ML-LAK gives SrY2Al8C8 (Ama2) a predicted band gap of 0.61 eV. ML-r²SCAN+rVV10 predicts that a (11-3)-oriented surface of EuSn2S2Cl2 (C2/m) has a surface energy of 0.32 J/m². ML-r²SCAN+rVV10 predicts that CsTlSe (P4/nmm) has a mean lattice thermal conductivity with one isotope of each element at 300 K by the Boltzmann equation in r2SCAN of 0.50 W/(m K). ML-r²SCAN+rVV10 gives I4/mmm TaNi2(001) on F-43m YNiBi(100) (remark: this method failed a lab check) a work of separation of 3.07 J/m². ML-r²SCAN+rVV10 gives ZnIn3AsTe4 (P1) a bulk modulus of 34.3 GPa. ML-r²SCAN+rVV10 predicts that a two-layer TaC4O4F(H2O)2 slab (remark: this method failed a lab check) has a work of separation of 0.377 J/m². ML-r²SCAN+rVV10 predicts that I41md NbAs(101) on Pm-3m Ti3AlN(110) (remark: this method failed a lab check) has a work of separation of 4.12 J/m². ML-r²SCAN with HSE06 band edges predicts that N(O) in CuMgVO4 (Cmcm) (remark: further charges may be stable) has a transition level above valence band (0/-1) of 0.99 eV. ML-r2SCAN gives ZrPaSi2PdPt (I4mm) (remark: without LO-TO splitting) a highest zone-center phonon of 384 cm⁻¹. ML-r²SCAN and r²SCAN+rVV10 predicts that C5H9N2O8La (C222_1) has an electronic permittivity of 2.56. ML-r2SCAN predicts that Zr4RhSn2 (I4/mcm) has a shear modulus of 45.6 GPa. an ML model of the study of adsorption in HSE06 (starting from r²SCAN's structures) gives a (11-2)-oriented surface of ordered Hf0.8Zr1.2W (C2/m) an adsorption energy of O by HSE06 of -3.19 eV.